Estimates, from a fitted model

# ML-estimated Debye temperature [kelvin]; ML-estimated enthalpy of formation from the elements [eV/atom]; ML-estimated shear modulus [GPa]; ML-estimated bulk modulus B [GPa]; ML-estimated average atomic volume [Å³]
CdPtCa (space group P-62m), 209, -0.70, 28.4, 77, 21.9
PtAg4, 239, -0.02, 41.2, 135, 16.48
Fe2Ga9Sr, 321, -0.27, 47.2, 80, 17.55
Cr0.2MoW7.8, 384, -0.01, 155, 305, 15.70
Mn2.6334Zr5B2Ru0.0266 (space group P4/mbm), 388, -0.44, 72, 139, 15.94
CsHg2Te3, 114, -0.51, 9.5, 19.2, 37.4
ZrP1.78S0.22, 487, -1.18, 77, 141, 17.17
Ir2Eu2Te, 174, -0.91, 35.2, 86, 23.9
ZrGe, 416, -0.92, 75, 130, 18.64
YGe3Co, 337, -0.57, 51, 102, 17.54
Bi2Zn2Ba, 182, -0.49, 20.2, 42.6, 29.6
ClAsS, 180, -0.46, 9.1, 14.4, 24.9
DySi2Pd2, 328, -0.94, 56, 142, 16.73
Pt3H8N22 (space group P21/c), 287, 0.32, 14.4, 23.8, 10.85
CdAgSb, 166, -0.06, 17.4, 61, 23.0
Ir5SmF2, 270, -1.12, 86, 220, 15.06
CaIrSn3, 206, -0.53, 27.6, 81, 23.3
P2Pt3, 237, -0.49, 52, 205, 15.19
Ga4Ru, 344, -0.31, 63, 106, 16.80
V0.94Ta0.06, 355, -0.06, 43.4, 172, 14.05
W4.75Se0.25SiB2, 416, -0.27, 156, 311, 12.63
TaEu0.2Re0.8Si, 335, -0.53, 113, 215, 16.13
Ca3Pd4Ge13 (space group Pm-3n), 265, -0.43, 26.7, 85, 19.30
Ca0.4Sr0.6Pd3P, 226, -0.85, 42.1, 111, 17.31
Sn17S15, 220, -0.53, 21.9, 36.8, 24.4
TiAgGdTe3 (space group Cmcm), 180, -0.99, 22.9, 44.7, 26.6
Co1.2Fe0.8CrGa, 414, -0.14, 73, 182, 12.06
CrAgRbTe3, 141, -0.52, 12.2, 26.7, 29.7
MoNd6O12, 393, -3.42, 60, 134, 14.94
Cu5Si2.2P0.8, 356, -0.11, 53, 123, 12.95
CuY2BaF5, 326, -3.20, 33.3, 68, 16.76
As3Mo2NaO13, 367, -1.70, 29.6, 51, 13.68